{"compound": "a-As27P14Te44Se15", "method": "ML-r2SCAN with HSE06's shift", "remark": "a learned potential made the glass; this method failed a lab check", "estimated Eg (Tauc) [eV]": 0.76}
{"compound": "cubic At2In3Rh3Zr4", "space_group": "F-43m, cubic", "method": "ML-r2SCAN meta-GGA", "remark": "without LO-TO splitting", "highest phonon wavenumber at q = 0 (without LO–TO splitting) [cm-1]": 219}
{"compound": "monoclinic MoO4Y", "space_group": "C2/c, monoclinic", "system": "Y vacancy diffusion, ion charge: 3, path: the easiest", "method": "ML-r2SCAN+U on a learned potential's paths", "migration energy barrier [eV]": 2.89}
{"compound": "orthorhombic Cs2S4SnZn", "space_group": "Fddd, orthorhombic", "method": "ML-r2SCAN and r2SCAN+rVV10", "ε(0)": 7.4}
{"compound": "tetragonal Fe4GePd3", "space_group": "P4/mmm, tetragonal", "system": "(104) slab", "method": "ML-r2SCAN meta-GGA", "WF [eV]": 4.66}
{"compound": "triclinic Cr4O13Si4", "space_group": "P-1, triclinic", "method": "ML-r2SCAN+U and HSE06", "ε(0)": 7.0}
{"compound": "ZnxCd1−xSe (x = 0.4375)/InxAl1−xP (x = 0.5625) heterojunction, pseudomorphic on Zn0.5Cd0.5Se(001)", "method": "ML-HSE06+SOC", "remark": "this method failed a lab check", "CBO (In0.5625Al0.4375P − Zn0.4375Cd0.5625Se) [eV]": 0.58}
{"compound": "NdAlO3 (01-12) (R-3c) on In2O3 (100) (Ia-3)", "method": "ML-r2SCAN+rVV10", "remark": "this method failed a lab check", "ideal work of separation [J m-2]": 2.36}
{"compound": "monolayer SnO/CoSi2 (111)", "method": "ML-r2SCAN+rVV10", "unrelaxed interfacial cleavage energy [J m-2]": 1.21}
{"compound": "amorphous Ta37Ba31Ti23Ge9 oxide", "method": "ML-r2SCAN+rVV10", "remark": "a learned potential made the glass", "Young modulus [GPa]": 68}
{"compound": "BaTiAs2", "space_group": "Cccm", "method": "ML-r2SCAN+rVV10", "B0 [GPa]": 56}
{"compound": "W (110) (Im-3m)/PbZrS3 (210) (P4mm) interface", "method": "ML-r2SCAN+rVV10 with HSE06 band edges", "remark": "this method failed a lab check", "n-type barrier height [eV]": 0.11}
{"compound": "cubic Nb", "space_group": "Im-3m, cubic", "system": "dilute limit of Mg doping", "method": "ML-r2SCAN meta-GGA", "impurity solution energy relative to its pure element [eV]": 0.73}
{"compound": "ZrOs on a diamond (110) substrate", "method": "ML-r2SCAN meta-GGA", "interface energy [J m-2]": 3.63}
{"compound": "tetragonal Pd10Rh14Ta3Zn6Zr4", "space_group": "I-4, tetragonal", "method": "ML-r2SCAN meta-GGA", "plasma frequency [eV]": 2.60}
{"compound": "ZrBi on an InAlP2 (001) substrate", "method": "ML-r2SCAN meta-GGA", "interface energy [J m-2]": -0.02}
{"compound": "Fm-3m CaTe(100) on P42/mnm MgF2(110)", "method": "ML-r2SCAN+rVV10 with HSE06 band edges", "VBO (CaTe − MgF2) [eV]": 6.36}
{"compound": "orthorhombic Cu3O4Si", "space_group": "Cmme, orthorhombic", "method": "ML-r2SCAN meta-GGA", "estimated band-gap energy [eV]": 0.32}
{"compound": "MgAu on a Si (110) substrate", "method": "ML-r2SCAN meta-GGA", "interface energy [J m-2]": 0.94}
{"compound": "monoclinic La2NaO6Sb", "space_group": "P21/c, monoclinic", "method": "ML-HSE06 hybrid DFT", "estimated band-gap energy [eV]": 5.77}
{"compound": "triclinic C16H13BrO2S", "space_group": "P-1, triclinic", "method": "ML-r2SCAN and r2SCAN+rVV10", "ε∞": 3.12}
{"compound": "ZrSe3 (001) (P21/m)/InGaO3 (10-12) (P63/mmc)", "method": "ML-r2SCAN+rVV10 with HSE06 band edges", "VBO (ZrSe3 − InGaO3) [eV]": 2.53}
{"compound": "β-Al1.5In0.25Ga0.25O3/β-(AlxGa1−x)2O3 (x = 0.625) heterojunction, pseudomorphic on β-Ga2O3(001)", "method": "an ML model of a dielectric-dependent hybrid+SOC", "remark": "this method failed a lab check", "CBO (β-Al1.25Ga0.75O3 − β-Al1.5In0.25Ga0.25O3) [eV]": 0.22}
{"compound": "Pb2(GaO3)Cl", "space_group": "P321", "system": "F on O's site, in the growth that favours it most", "method": "ML-r2SCAN with HSE06 band edges", "remark": "further charges may be stable", "defect formation energy with EF halfway between the VBM and CBM [eV]": 0.24}